the La-In-Cu-Ni compound La5In4Cu6Ni4 (space group P4/mmm) was studied in ML-r2SCAN, where its volume-specific absorption cross-section σ_abs/V of a small sphere in H₂O (400–700 nm) equals 18.4 μm²/μm³.